Estimated by a model fitted to DFT

P41212 Ti5Si4(001) on P-6m2 WN(10-10) / ML-estimated r2SCAN+rVV10 / separation work 2.73 J m⁻²
Cmcm Pd3Te2(010) on Pm-3m ZrIr3(100) / ML-estimated r2SCAN+rVV10 / separation work 3.43 J m⁻²
PaIr3 (100) on an YB6 (110) substrate / ML-estimated r2SCAN+rVV10 / separation work 4.87 J m⁻²
Pd7Se4 (010) on a Sn (110) substrate / ML-estimated r2SCAN+rVV10 / separation work 2.18 J m⁻²